# Values estimated by a neural network for real and hypothetical materials (not simulated directly)

[ML-r²SCAN+rVV10] amorphous C48Si37La15 at 3.019 g/cm³ (remark: a learned potential made the glass): Young's modulus = 225 GPa
[ML-r²SCAN] trigonal NbBe₂B₂ (space group P3̄m1, trigonal): electron-phonon resistivity at 300 K = 9.5 μΩ cm